A fitted model's guesses for real and hypothetical materials.

Formula & Theory & Remark & Formation energy relative to the pure elements [eV atom⁻¹] \\
\hline
Bi-doped SiO₂ glass (8 cation % Bi) & ML-r2SCAN+rVV10 & a learned potential made the glass & -2.9 \\
Si₀.₈₃₁C₀.₁₆₉:H glass (23 at.% H, 2.346 g/cm3) & ML-r2SCAN+rVV10 & a learned potential made the glass & 0.2 \\
Al-La-Lu-K-O glass (cation ratio Al:La:Lu:K = 62:26:7:5) & ML-r2SCAN+rVV10 & a learned potential made the glass & -3.4 \\
(Ga₀.₇₆Al₀.₁₄In₀.₁)₂O₃ glass & ML-r2SCAN+rVV10 & a learned potential made the glass & -2.1 \\
Si-P-La-Ti-O glass (cation ratio Si:P:La:Ti = 69:21:7:3) & ML-r2SCAN+rVV10 & a learned potential made the glass & -2.9 \\
Hf-La-Ti-O glass (cation ratio Hf:La:Ti = 42:35:23) & ML-r2SCAN+rVV10 & a learned potential made the glass & -3.7 \\
B/Ta-doped SiO₂ glass (14 cation % B and 7 cation % Ta) & ML-r2SCAN+rVV10 & a learned potential made the glass & -2.9 \\
Ta₃₂.₂O₄₂.₇N₂₅.₁ glass & ML-r2SCAN+rVV10 & a learned potential made the glass & -2.3 \\
antimony-tellurium-selenium-sulfur glass (40 at.% Sb, 20 at.% Te, 33 at.% Se and 7 at.% S) & ML-r2SCAN+rVV10 & a learned potential made the glass & -0.1 \\
bismuth-antimony-selenium glass (13 at.% Bi, 12 at.% Sb and 75 at.% Se) & ML-r2SCAN+rVV10 & a learned potential made the glass & -0.1 \\
germanium-silicon-tellurium-selenium glass (26 at.% Ge, 16 at.% Si, 28 at.% Te and 30 at.% Se) & ML-r2SCAN+rVV10 & a learned potential made the glass & -0.1 \\
amorphous In7Se74Te19 & ML-r2SCAN+rVV10 & a learned potential made the glass & 0.0 \\